These notes report only estimates from a machine-learned model of what the named methods would give, not calculations or measurements. Some random noise has been added.

We consider one O atom in place of a host N atom as a nearest neighbour of Te substituting for N in GaN, for which the surrogate HSE06 neutral-pair binding energy is 0.9 eV.
In surrogate HSE06, the defect-defect binding energy associated with the first-neighbour pair formed by the Cd_W substitutional defect and Bi substituting for W in monolayer WS2 (remark: all defects neutral) is 1.3 eV.
In surrogate HSE06, the binding energy (separated minus paired, all defects neutral) associated with the C_Sb substitutional defect directly beside a single Cd atom replacing Ga in zinc-blende GaSb is 0.43 eV.
Question: For Cl occupying one O site immediately neighbouring As at a site normally held by O in TiO2 (I41/amd) (remark: all defects neutral), what is the defect-pair binding energy in surrogate HSE06? Answer: 2.37 eV.
Checked the surrogate HSE06 neutral complex binding energy for zinc-blende GaAs containing Zr occupying one Ga site and a vacant Ga site as nearest neighbours and got 1.73 eV.
Note that the surrogate HSE06 pair binding energy (energy of the isolated neutral defects minus that of the neutral pair) for Sb substituting for O and the S interstitial in adjacent positions in the bixbyite Y2O3 lattice is 1.7 eV.
We report the surrogate HSE06 binding energy (separated minus paired, all defects neutral) for Te occupying one O site next to the B interstitial in monoclinic ZrO2 as about 0.11 eV.
The entry for substitutional Ta on the Zr site next to an extra Zn atom between lattice sites in ZrSiO4 records the surrogate HSE06 pair binding strength (energy by which the neutral pair lies below its separate neutral constituents) as about -0.09 eV.
The pair binding energy (neutral charge states, negative if unbound) for SnO2 containing a vacancy left by a missing O atom and substitutional Y on the Sn site as nearest neighbours, according to surrogate HSE06, is 2.51 eV.
Turning to S substituting for O in the first coordination shell of C substituting for O in wurtzite ZnO, the surrogate HSE06 neutral-pair binding energy amounts to 0.19 eV.
Question: For one F atom in place of a host N atom directly beside one Bi atom in place of a host N atom in GaN, what is the neutral-pair binding energy in surrogate HSE06? Answer: 0.6 eV.
In this work, the neutral-pair binding energy (positive when the pair is more stable than its separate neutral parts) for a single Al interstitial and Cu at a site normally held by Hf on neighbouring sites in hafnon, HfSiO4 at the surrogate HSE06 level is 8.8 eV.
